Surrogate-model predictions

wurtzite GaN (P6$_3$mc), vacancy-mediated cadmium diffusion on the gallium sublattice, net charge -4 by surrogate DFT (r2SCAN) => migration barrier 2.22 eV
HfZrO4 (Pc), C on O's site next to interstitial Cr, an ordered alloy by ML-predicted hybrid DFT (HSE06) (remark: shallow levels aren't counted) => transition level above valence band (-3/-4) 5.56 eV
wurtzite AlN (P63mc), C on Al's site next to a vacancy of N by ML-predicted hybrid DFT (HSE06) => binding energy (positive if they attract) (between neutral defects) 3.46 eV
monoclinic HfO2 (P21/c), vacancy of Hf next to interstitial Cu by surrogate hybrid DFT (HSE06) (remark: shallow levels aren't counted) => transition level above valence band (-1/-2) 1.9 eV
BAs (F-43m), Ni migration by the interstitial mechanism, zinc-blende, charge +2 by ML-estimated DFT (r2SCAN) => migration barrier 1.72 eV
zincblende BN, zirconium–silicon defect pair (ZrB–SiB) by estimated hybrid DFT (HSE06) => binding energy (positive if they attract) (Si_B(+1) + Zr_B(-1) → Si_B–Zr_B(0)) 1.35 eV
sinoite (N$_2$OSi$_2$), titanium–selenium defect pair (TiSi–SeN) by ML-estimated hybrid DFT (HSE06) (remark: shallow levels aren't counted) => transition level above valence band (-2/-3) 6.38 eV
zincblende GaSb, silicon–phosphorus defect pair (SiSb–PGa) by ML-estimated hybrid DFT (HSE06) => binding energy (positive if they attract) (between neutral defects) 0.76 eV
InGaZnO4 (P2/m), vacancy of In next to a vacancy of In, an ordered alloy by ML-predicted hybrid DFT (HSE06) (remark: shallow levels aren't counted) => transition level above valence band (-2/-3) 1.83 eV
cubic CdTe, magnesium–arsenic defect pair (MgCd–AsTe) by ML-predicted hybrid DFT (HSE06) => binding energy (positive if they attract) (As_Te(+1) + Mg_Cd(0) → As_Te–Mg_Cd(+1)) 0.27 eV
cubic CaF$_2$, sodium–carbon defect pair (NaCa–CF) by ML-estimated hybrid DFT (HSE06) (remark: shallow levels aren't counted) => transition level above valence band (-1/-2) 5.87 eV
α-quartz O$_2$Si (P3$_2$21), nitrogen–carbon defect pair (N$_{i}$–C$_{O}$) by estimated hybrid DFT (HSE06) => binding energy (positive if they attract) (Fermi level at the valence band's top) 1.3 eV
beta-N$_4$Si$_3$, niobium–lithium defect pair (NbSi–LiSi) by surrogate hybrid DFT (HSE06) (remark: shallow levels aren't counted) => transition level below conduction band (+1/0) 5.49 eV
hafnon (HfO$_4$Si), manganese–lanthanum defect pair (MnHf–LaSi) by surrogate hybrid DFT (HSE06) (remark: shallow levels aren't counted) => transition level above valence band (-1/-2) 3.04 eV
monoclinic ZrO2 (P21/c), Si on Zr's site next to W on Zr's site by ML-hybrid DFT (HSE06) => binding energy (positive if they attract) (Si_Zr(-1) + W_Zr(-1) → Si_Zr–W_Zr(-2)) 0.1 eV
rhombohedral AlLaO$_3$ (R$\bar{3}$c), chlorine–yttrium defect pair (Cl$_{i}$–Y$_{Al}$) by ML-predicted hybrid DFT (HSE06) (remark: shallow levels aren't counted) => transition level above valence band (+1/0) 2.08 eV
zinc-blende GaAs (F-43m), In on Ga's site next to interstitial N by estimated hybrid DFT (HSE06) => binding energy (positive if they attract) (In_Ga(0) + N_i(0) → In_Ga–N_i(0)) 0.09 eV
hexagonal La$_2$O$_3$ (P$\bar{3}$m1), silicon–lithium defect pair (SiLa–LiLa) by surrogate hybrid DFT (HSE06) => binding energy (positive if they attract) (Li_La(-2) + Si_La(+1) → Li_La–Si_La(-1)) 0.54 eV
bixbyite In$_2$O$_3$ (Ia$\bar{3}$), nitrogen–gallium defect pair (N$_{i}$–Ga$_{In}$) by estimated hybrid DFT (HSE06) (remark: shallow levels aren't counted) => transition level above valence band (+2/+1) 1.43 eV
α-OSn (P4/nmm), indium–copper defect pair (InSn–CuSn) by surrogate hybrid DFT (HSE06) => binding energy (positive if they attract) (Cu_Sn(+1) + In_Sn(-1) → Cu_Sn–In_Sn(0)) 0.39 eV
4H-CSi (P6$_3$mc), vacancy-mediated nitrogen diffusion on the carbon sublattice, net charge 0 by ML-estimated DFT (r2SCAN) => migration barrier 3.77 eV
diamond cubic Si (Fd$\bar{3}$m), cobalt–bismuth defect pair (Co$_{i}$–Bi$_{Si}$) by surrogate hybrid DFT (HSE06) => binding energy (positive if they attract) (Bi_Si(+1) + Co_i(0) → Bi_Si–Co_i(+1)) -0.03 eV
β-Ga$_2$O$_3$, sodium–iron defect pair (Na$_{i}$–Fe$_{Ga}$) by estimated hybrid DFT (HSE06) => binding energy (positive if they attract) (Fe_Ga(+1) + Na_i(+1) → Fe_Ga–Na_i(+2)) -0.26 eV
corundum Al$_2$O$_3$ (R$\bar{3}$c), zinc interstitial migration, net charge 0 by ML-predicted DFT (r2SCAN) => migration barrier 1.46 eV
anatase (O$_2$Ti), iron–copper defect pair (FeTi–CuTi) by ML-estimated hybrid DFT (HSE06) => binding energy (positive if they attract) (Cu_Ti(-1) + Fe_Ti(0) → Cu_Ti–Fe_Ti(-1)) 0.34 eV
zincblende InP (F$\bar{4}$3m), potassium interstitial migration, singly positive by ML-DFT (r2SCAN) => migration barrier 1.17 eV
zinc-blende ZnS (F-43m), Sc on Zn's site next to interstitial Cl by ML-predicted hybrid DFT (HSE06) (remark: shallow levels aren't counted) => transition level above valence band (+2/+1) 0.57 eV
B1 MgO, tin–carbon defect pair (SnMg–CO) by ML-hybrid DFT (HSE06) => binding energy (positive if they attract) (Fermi level at mid-gap) 2.45 eV
rutile GeO$_2$ (P4$_2$/mnm), sodium–iron defect pair (Na$_{i}$–Fe$_{i}$) by surrogate hybrid DFT (HSE06) => binding energy (positive if they attract) (between neutral defects) 0.32 eV
rhombohedral FOY (R$\bar{3}$m), sulfur interstitial migration, doubly negative by ML-DFT (r2SCAN) => migration barrier 1.53 eV
rhombohedral LiO$_3$Ta (R3c), calcium interstitial migration, doubly positive by ML-estimated DFT (r2SCAN) => migration barrier 1.75 eV
C (Fd$\bar{3}$m), tellurium–gold defect pair (TeC–AuC) by ML-hybrid DFT (HSE06) => binding energy (positive if they attract) (Au_C(-1) + Te_C(+1) → Au_C–Te_C(0)) 5.36 eV